{"compound": "CePt11O24", "space_group": "Cm", "method": "ML-r²SCAN", "Young's modulus [GPa]": 153}
{"compound": "Sr5Hf12N18", "space_group": "P-31m", "method": "ML-r²SCAN", "Young's modulus [GPa]": 307}
{"compound": "WIrBe", "space_group": "Pnma", "method": "ML-r²SCAN", "Young's modulus [GPa]": 345}
{"compound": "NdAsTeO₆", "space_group": "P3̄1c", "method": "ML-r2SCAN+U", "Young's modulus [GPa]": 152}
{"compound": "La₄B₃Br₂N₃", "space_group": "I4̄2m", "method": "ML-r²SCAN", "Young's modulus [GPa]": 100}
{"compound": "Ta₂Ir₃Zn₂", "space_group": "C2/m", "method": "ML-r²SCAN", "Young's modulus [GPa]": 221}
{"compound": "Pa6Al2F", "space_group": "Fm-3m", "method": "ML-r²SCAN", "Young's modulus [GPa]": 106}
{"compound": "FrYMgF₆", "space_group": "Pm3̄m", "method": "ML-r²SCAN", "Young's modulus [GPa]": 91}